Machine-learning estimates, not calculations

PdSb₂(111)/Pb(111) interface / surrogate r2SCAN+rVV10 / work of separation: 1.66 J/m²
LaPb₃(100)/ScRh₃(100) interface / surrogate r2SCAN+rVV10 / work of separation: 3.19 J/m²
Sr₂ZnN₂(001)/Rb₂Se₃(010) interface / surrogate r2SCAN+rVV10 / work of separation: 0.46 J/m²
Fd-3m LaRu2(111) on C2/m NbSb2(10-1) / surrogate r2SCAN+rVV10 / work of separation: 2.24 J/m²
Ce(001)/Ta-terminated Ta₂N(101̄1) stack / surrogate r2SCAN+rVV10 (remark: this method has passed no lab check, and failed one on pairs that react) / work of separation: 3.77 J/m²
tetragonal MoO₂(001)/MnF₂(100) interface / surrogate r2SCAN+rVV10 (remark: this method failed a lab check: work of separation) / work of separation: 1.38 J/m²
Fm-3m Rb2PbCl6(110) on P4/nmm LaOF(001) / surrogate r2SCAN+rVV10 / work of separation: 0.67 J/m²
TaC(100)/Rb₂TeCl₆(100) interface / surrogate r2SCAN+rVV10 (remark: this method failed a lab check: work of separation) / work of separation: 0.39 J/m²